| Crystal | Space group | Method | Static dielectric constant |
|---|---|---|---|
| MgH4C4O6 | C2/c | ML-r²SCAN | 4.39 |
| monoclinic Tl₂CeCu₂Se₄ | C2/m | ML-r2SCAN and r2SCAN+rVV10 | 24.0 |
| cubic cadmium iron oxide (CdFe₂O₄) | Fd3̄m | ML-r2SCANh | 16.7 |
| trigonal Gd₃O₄ | P3̄1m | ML-r²SCAN | 20.9 |
| orthorhombic SmGdO₃ | Pnma | ML-PBE0 | 32.9 |
| rhombohedral Y₃In₃Bi₈O₂₄ | R3 | ML-r²SCAN | 28.1 |
| trigonal Sc₂AlGa₃F₁₈ | P321 | ML-r²SCAN | 6.23 |
| Li3LaAs2 | P63mc | ML-HSEsol | 21.3 |
| cubic Rb₁₀Zn₅Cd₂Hg₃F₃₀ | Fm3̄m | ML-r2SCAN and HSE06 | 9.1 |
| monoclinic BiSb₃O₉ | P2₁/m | ML-r2SCAN and r2SCAN+rVV10 | 19.2 |
| rhombohedral InSiTe | R3̄m | ML-r2SCAN and r2SCAN+rVV10 | 11.3 |
| orthorhombic Dy₆Mg₂CdO₁₂ | Pnma | ML-r²SCAN | 18.0 |